| Compound | Space group | System | Functional | Remark | Result |
|---|---|---|---|---|---|
| Te0.72As0.15Se0.13 glass | - | - | ML-r²SCAN with HSE06's shift | a learned potential made the glass; this method failed a lab check | estimated Tauc bandgap E_g 0.61 eV |
| Ba3CoSn | Pnma | (103) surface | ML-DFT (r2SCAN) | - | WF 2.25 eV |